Properties predicted by machine learning (not simulated directly).

With ML-DFT (r2SCAN), we obtain for monoclinic Ba₂Ag₂Te₃ in C2/m (temperature: 300) an isotope-pure κph at T = 300 K, averaged over directions (BTE, r2SCAN) of 0.55 W/m·K.
With ML-DFT (r2SCAN), we obtain for monoclinic Tl₂CuAsO₄ in P2₁/c an isotope-pure κph at T = 300 K, averaged over directions (BTE, r2SCAN) of 0.47 W/m·K.
With ML-DFT (r2SCAN), we obtain for B2GaScO6 in P21/c (at 300 K) a monoisotopic lattice thermal conductivity of 10.1 W/m·K.
Calculations on monoclinic Zn₃Ga₂O₈ in C2/m (temp. 300 K) with ML-r2SCAN+U yield a monoisotopic lattice thermal conductivity of 4.8 W/m·K.
With ML-r2SCAN+rVV10, we obtain for BaMg9Sn3P6Se7 in P3 (temperature: 300) an isotope-pure κph at T = 300 K, averaged over directions (BTE, r2SCAN) of 3.05 W/m·K.
With ML-DFT (r2SCAN), we obtain for tetragonal Nd₂Mn₂S₅ in P4₂/m an isotope-pure κph at T = 300 K, averaged over directions (BTE, r2SCAN) of 2.09 W/m·K.
With ML-r2SCAN+rVV10, we obtain for orthorhombic MnTe₂S₄ in P2₁2₁2₁ (temp. 300 K) a monoisotopic lattice thermal conductivity of 1.23 W/m·K.
Calculations on Bi12TeS15O18 in C2/m (at 300 K) with ML-r2SCAN+rVV10 yield a monoisotopic lattice thermal conductivity of 1.02 W/m·K.
With ML-DFT (r2SCAN), we obtain for orthorhombic Zn₂OSe in Pmmn an isotope-pure κph at T = 300 K, averaged over directions (BTE, r2SCAN) of 3.6 W/m·K.
Calculations on orthorhombic Li₃ScCo₂O₆ in Fmm2 (temp. 300 K) with ML-DFT (r2SCAN) yield a monoisotopic lattice thermal conductivity of 9.2 W/m·K.
Calculations on tetragonal CuGa₃As₂Se₂ in P4̄m2 (temp. 300 K) with ML-r2SCAN+rVV10 yield a monoisotopic lattice thermal conductivity of 11.1 W/m·K.
With ML-DFT (r2SCAN), we obtain for orthorhombic CsAuO₂ in Cmcm (temp. 300 K) a monoisotopic lattice thermal conductivity of 4.0 W/m·K.
Calculations on Mn2ScAlS4 in I-4 with ML-DFT (r2SCAN) yield an isotope-pure κph at T = 300 K, averaged over directions (BTE, r2SCAN) of 3.8 W/m·K.
With ML-r2SCAN+rVV10, we obtain for orthorhombic CsSnBi in Imm2 (temperature: 300) an isotope-pure κph at T = 300 K, averaged over directions (BTE, r2SCAN) of 0.252 W/m·K.
Calculations on triclinic In₁₇RuMo₂SbO₃₆ in P1 (temp. 300 K) with ML-DFT (r2SCAN) yield a monoisotopic lattice thermal conductivity of 2.73 W/m·K.
With ML-r2SCAN+rVV10, we obtain for Rb4MgBr6 in R-3c (at 300 K) a monoisotopic lattice thermal conductivity of 0.46 W/m·K.
With ML-r2SCAN+rVV10, we obtain for tetragonal Cu₂AlBTe₄ in I4̄ (temperature: 300) an isotope-pure κph at T = 300 K, averaged over directions (BTE, r2SCAN) of 10.2 W/m·K.
Calculations on triclinic K₂Ga₆Ge₃Te₁₄ in P1̄ with ML-r2SCAN+rVV10 yield an isotope-pure κph at T = 300 K, averaged over directions (BTE, r2SCAN) of 0.43 W/m·K.
With ML-r2SCAN+rVV10, we obtain for monoclinic CsTlGe₂Te₄ in P2₁/c (temperature: 300) an isotope-pure κph at T = 300 K, averaged over directions (BTE, r2SCAN) of 0.260 W/m·K.
With ML-DFT (r2SCAN), we obtain for orthorhombic La₂MgO₄ in Pna2₁ (temperature: 300) an isotope-pure κph at T = 300 K, averaged over directions (BTE, r2SCAN) of 1.78 W/m·K.
Calculations on LiAlTi2O6 in R3 (at 300 K) with ML-DFT (r2SCAN) yield a monoisotopic lattice thermal conductivity of 7.7 W/m·K.
Calculations on trigonal Sc₄CdIr₂Se₁₀ in P3̄m1 (temp. 300 K) with ML-DFT (r2SCAN) yield a monoisotopic lattice thermal conductivity of 2.47 W/m·K.
Calculations on hexagonal Ba₃AsN in P6₃/mmc (temp. 300 K) with ML-r2SCAN+rVV10 yield a monoisotopic lattice thermal conductivity of 1.33 W/m·K.
With ML-DFT (r2SCAN), we obtain for monoclinic In₄SnO₈ in C2/m an isotope-pure κph at T = 300 K, averaged over directions (BTE, r2SCAN) of 10.1 W/m·K.